These calculated values have been blurred a little, so none is exact.

The table lists the approximate r2SCAN+rVV10 with HSE06 band edges valence offset (film less substrate) for CaPtO3(110) on a ZnTe(110) substrate as about -0.18 eV.
In the approximate HSE06 description of Mg on Hf's site next to Y on Hf's site in HfZrO4 (Pc, an ordered alloy) (remark: Mg_Hf–Y_Hf can rearrange into a lower defect; the host may rearrange around Mg_Hf(0)), the binding energy (positive if they attract) (between neutral defects) is 1.8 eV.
The entry for a V_O-H_i pair in anatase titanium dioxide (remark: the atom fills the vacancy) records the approximate HSE06 binding energy (positive if they attract) (v_O(+2) + H_i(+1) + 2 e⁻ → v_O–H_i(+1)) as 0.86 eV.
The segregation energy per defect for the P-doped Rh Σ11(113) GB (interstitial site 1), according to approximate HSE06 (Ansatz, on a learned potential's structure, mesh ang: 24), is -0.62 eV.
With exchange and correlation described by approximate r²SCAN, the lowest energy found relative to the nearest pair (charge +1, 4.77 Å apart) for a F_O-Ti_Hf pair in monoclinic hafnia is about 0.3 eV.
With exchange and correlation described by approximate r²SCAN, the metastable transition level above valence band (-2/-3) for C on Si's site next to interstitial H in β-Si3N4 (P63/m) is 4.0 eV.
The approximate HSE06 data give the metastable transition level above valence band (+2/+1) for a Sn_Ga-H_i pair in zinc-blende gallium arsenide as about 0.4 eV.
The approximate HSE06 migration barrier (in all three dimensions) for migration of the arsenic interstitial in cadmium telluride (F-43m, zinc-blende, q = -1) is about 0.55 eV.
In the approximate r2SCAN+rVV10 description of the LiPb(11-20)/K2PtS2(011) interface (remark: this method failed a lab check: work of separation), the work of separation is 0.02 J/m².
When a Mg_Al-Y_Al pair in corundum (aluminum oxide) is treated with approximate HSE06, the binding energy (positive if they attract) (between neutral defects) is 0.5 eV.
For the transition level above valence band (0/-1) of B on Ge's site next to a vacancy of Si in zinc-blende SiGe (F-43m, an ordered alloy), approximate r²SCAN yields 0.57 eV.
With approximate HSE06, the valence band offset (GaAs less Ge) for the GaAs/Ge(001) heterointerface is -0.79 eV.
For V_C in 4H-silicon carbide, approximate HSE06 gives the transition level above valence band (+1/0) as about 1.39 eV.
Based on approximate HSE06+SOC, the electron barrier from the first layer into the second for the junction between GaSb0.5As0.5 and Ga0.75Al0.25Sb, pseudomorphic on InAs(001) is estimated at about 0.72 eV.
When a Hf_Ga-Ti_Ga pair in beta-gallium(III) oxide is treated with approximate HSE06, the transition level above valence band (+2/+1) is 2.86 eV.
Approximate HSE06 migration barrier (along [0 1 0]) for migration of the titanium interstitial in yttrium fluoride (Pnma, orthorhombic, q = +2, unpaired electrons: 2): 1.28 eV.
If you need the energy relative to the main interface site (in place of Ge, in the first atomic layer of Si0.5Ge0.5) for C in place of Ge or Si at the interface of Si0.5Ge0.5 on Si(111) (1.95×10¹⁴ per cm²) (remark: the alloy is an ordered stand-in), approximate r²SCAN gives 0.0 eV.
System: Al0.875Ga0.125As0.4375P0.5625/GaAs on GaAs(001); functional: approximate HSE06+SOC; hole barrier from the first layer into the second: -0.63 eV.
